According to ML-hybrid DFT (HSE06), Nb1 S5 V1 (P2₁/c) has an estimated bandgap of 0.4 eV.

At the ML-G0W0 with spin-orbit coupling level, Cu1 In1 Mn1 Te3 (Cm) shows an estimated bandgap of 1.3 eV.

According to ML-HSEsol, Cd2 Se3 Te1 Zn2 (C2) has an estimated bandgap of 1.7 eV.

At the ML-hybrid DFT (HSE06) level, Cu4 Se4 Ti1 (P-43m) shows an estimated bandgap of 2.2 eV.

According to ML-hybrid DFT (HSE06), ZnTm4Te2O (R-3) (remark: 4f levels left out) has an estimated bandgap of 0.0 eV.

At the ML-HSE06+D3 level, Be3 S3 Se1 Zn1 (I-4m2) shows an estimated bandgap of 3.8 eV.

According to ML-hybrid DFT (HSE06), Ga1 N1 O1 Zn1 (P1) has an estimated bandgap of 2.5 eV.

At the ML-hybrid DFT (HSE06) level, Cr1 S1 Sn2 Te3 (Cm) shows an estimated bandgap of 0.0 eV.

According to ML-hybrid DFT (HSE06), C₅HN₇ (P2₁/c) has an estimated bandgap of 3.9 eV.

At the ML-hybrid DFT (HSE06) level, C3 La1 S21 Y9 (R3) shows an estimated bandgap of 2.8 eV.

At the ML-hybrid DFT (HSE06) level, CuTeSe2 (P2/c) shows an estimated bandgap of 0.0 eV.

According to ML-hybrid DFT (HSE06), CaCoAsO (P-3m1) has an estimated bandgap of 0.1 eV.